Compound & Symmetry & Functional & Elastic constant C33 [GPa] \\
\hline
K2UO2(P2O7) & Pna21 & ML-r2SCAN & 68 \\
SrCa2ScSe4 & P2/m & ML-r2SCAN+rVV10 & 102 \\
La8ZnAl2 & Immm & ML-r2SCAN & 57 \\
SrTaSbO6 & P-31c & ML-r2SCAN & 95 \\
TiW2O2S4 & R3m & ML-r2SCAN+rVV10 & 44 \\
Sn5Te3As2S7 & P-1 & ML-r2SCAN+rVV10 & 38 \\
Na2SrB6O11 & C2/c & ML-r2SCAN & 90 \\
YNbB2 & R-3m & ML-r2SCAN & 271 \\
GaZn7 & P4/mmm & ML-r2SCAN & 98 \\
NaMg2AlTe4 & P2/c & ML-r2SCAN+rVV10 & 49 \\
CrW(PO4)2 & P1 & ML-r2SCAN+U & 175 \\
Zr2LaGa3 & P4/mmm & ML-r2SCAN & 121 \\